Estimates from a network trained on simulations for known or invented materials (not simulated directly).

Formula, Space group, System, Theory, Remark, Result
MnCaGe(0 0 1), "P4/nmm, tetragonal", from the bulk band edges, ML-HSE06, -, ionization potential (IP) 2.29 eV
GaHoO3, "P-1, triclinic", -, ML-r2SCAN, -, hole eff. mass 3.8 m_0
a-Si40Sb17Se36S7, -, -, an ML model of a learned potential, -, ρ 3.70 g/cm³
Cu3TaS3O, R3m, "(11-20) surface, from the bulk band edges", ML-r²SCAN+rVV10, -, ionization potential (IP) 4.86 eV
Sr2TaN3, C2/c, at 300 K, ML-r2SCAN, -, lattice thermal conductivity κ_pure of isotopically pure material 2.26 W/m·K
W3Pd2Zn10Y, "P-4m2, tetragonal", -, ML-PBEsol + SOC, -, resistivity ρ at 300 K 44.1 μΩ·cm
LaBN2, R-3c, -, ML-r2SCAN, without LO-TO splitting, highest-frequency Γ mode without LO–TO splitting 1334 1/cm
"AlSb(111)B (F-43m) contacted by Re(0001) (P63/mmc), coincidence cell 2", -, -, ML-r²SCAN+rVV10 with HSE06 band edges, this method failed a lab check, n-type Schottky barrier height 1.09 eV
SnAlLiGeO6, "P1, triclinic", -, ML-r2SCAN, -, bulk modulus B_0 128 GPa
stack of two NbCl3 monolayers, -, -, ML-r²SCAN+rVV10, this method failed a lab check, separation work 0.208 J/m²
As2O5, P21/m, "O migration by the vacancy mechanism, charge: -2, path: the easiest", ML-HSE06 on a learned potential's paths, -, migration barrier 1.09 eV
amorphous 62.7Nb2O5-19.1La2O3-18.2SiO2 (mol%), -, -, ML-r2SCAN, a learned potential made the glass, static relative permittivity 20.5
Mg2NF(001) (I41/amd)/Ge(110) (Fd-3m), -, -, ML-r²SCAN+rVV10, this method failed a lab check, interface separation energy 0.78 J/m²
Ba4Ga3Sn6Rh5, C2/m, -, ML-PBEsol, -, G-modulus 28.2 GPa
CoSO4(0 0 1), "Cmcm, orthorhombic", -, ML-r²SCAN+U, -, surface energy γ 0.73 J/m²
a-Si0.65Al0.35O0.73N0.73, -, -, ML-r2SCAN, a learned potential made the glass, static relative permittivity 7.7
UB2C, R-3m, -, ML-r2SCAN, -, estimated E_g 0.00 eV
Ba5NbZn4, P4/mmm, -, ML-r2SCAN, -, plasma frequency ω_p 3.11 eV
amorphous 87.6TiO2-12.4B2O3 (mol%), -, -, ML-r²SCAN with HSE06's shift, a learned potential made the glass; this method failed a lab check, estimated Tauc bandgap E_g 4.05 eV
"Al2O3–largely disordered LaSr interface, with 4.5 O/nm² at the interface", -, -, ML-r2SCAN, a learned potential made the glass; this method failed a lab check, "Φ_m,eff 3.08 eV"
Sn2PbBaS6, "Pmn21, orthorhombic", -, ML-HSEsol, -, optical permittivity ε_opt 7.43
"ZnF2(100) (P42/mnm)/SrTiN2(001) (P4/nmm), coincidence cell 2", -, -, ML-r²SCAN+rVV10, this method failed a lab check, interface separation energy 0.62 J/m²
TiPtZn2, Pmmm, -, ML-r2SCAN, -, plasma frequency ω_p 4.32 eV
CdBaSi2O6(1 1 0), "C2/c, monoclinic", -, ML-r²SCAN+U, -, surface energy γ 0.79 J/m²
VSn2 contact to AlAs(001), -, -, ML-r²SCAN with HSE06 band edges, this method failed a lab check, n-type Schottky barrier height 1.01 eV
W(110) on top of Sr-terminated SrHfO3(101), -, -, ML-r²SCAN+rVV10, this method failed a lab check, work of interfacial separation per unit area 1.23 J/m²
IrNd5Se4, "I4/m, tetragonal", -, ML-r2SCAN, -, bulk modulus B_0 69 GPa
Mg3Zr3SnPb4Se14, P21, -, ML-r²SCAN+rVV10, -, electron effective mass m* 1.11 m_0
P63/m AcBr3(11-20) on P63/mmc Pm(0001), -, -, ML-r²SCAN+rVV10, this method failed a lab check, interface separation energy 0.88 J/m²
"interface of Hg0.5625Cd0.4375Se with In0.4375Ga0.5625As0.8125Sb0.1875, strained to Al0.0625Ga0.9375Sb (001)", -, -, ML-HSE06 + SOC, this method failed a lab check, barrier height for holes going from Hg0.5625Cd0.4375Se to In0.4375Ga0.5625As0.8125Sb0.1875 -0.60 eV
"AgAlSe2(110) (I-42d)/SiO2(10-11) (P3221) interface, coincidence cell 2", -, -, ML-r²SCAN+rVV10 with HSE06 band edges, -, barrier height for holes going from AgAlSe2 to SiO2 3.24 eV
Cs2Rb2PdPtS4, Pc, -, ML-r2SCAN, -, electron effective mass m* 4.5 m_0